Rough figures, taken from calculations and perturbed at random.

Approximate hybrid DFT (HSE06) | Mg_Ga or Mg_In at the In0.25Ga0.75N/GaN(0001) interface (2D concentration of 2.85×10¹⁴ atoms per cm²) | segregation energy from bulk In0.25Ga0.75N | 0.06 eV
For Al substituting for Ge or Si at the Si0.5Ge0.5/Si(001) heterointerface (2D concentration of 1.69×10¹⁴ atoms per cm²) (remark: the alloy is an ordered stand-in), we find the approximate hybrid DFT (HSE06) segregation energy from bulk Si to be -0.35 eV.
For a system consisting of C substituting for Ge or Si at the Si0.5Ge0.5/Si(111) heterointerface (2D concentration of 1.95×10¹⁴ atoms per cm²) (remark: the alloy is an ordered stand-in), the approximate hybrid DFT (HSE06) segregation energy from bulk Si is -0.1 eV.
For As substituting for Ge or Si at the Si0.5Ge0.5/Si(001) heterointerface (2D concentration of 1.69×10¹⁴ atoms per cm²) (remark: the alloy is an ordered stand-in), the segregation energy from bulk Si0.5Ge0.5 expected from approximate hybrid DFT (HSE06) is -0.08 eV.
In this work, the segregation energy from bulk Ge for beryllium occupying the germanium site at the interface of GaAs grown on (110)-oriented germanium (2D concentration of 1.46×10¹⁴ atoms per cm²) at the approximate hybrid DFT (HSE06) level is about -0.09 eV.
Next is Mn_Al or Mn_Ga at the AlN/GaN(0001) interface (2D concentration of 2.85×10¹⁴ atoms per cm²) (remark: a nearly equal site gives another shift), where approximate DFT (r2SCAN) puts the segregation energy from bulk GaN at 0.0 eV.
The approximate DFT (r2SCAN) number for the segregation energy from bulk Si0.75Ge0.25 of substitutional Pb on Ge or Si sites at the Si/Si0.75Ge0.25(001) heterointerface (2D concentration of 1.66×10¹⁴ atoms per cm²) (remark: the alloy is an ordered stand-in) is 0.1 eV.
The approximate DFT (r2SCAN) prediction for the segregation energy from bulk GaAs of Be_Ga or Be_In at the In0.25Ga0.75As/GaAs(001) interface (2D concentration of 1.56×10¹⁴ atoms per cm²) is -0.1 eV.
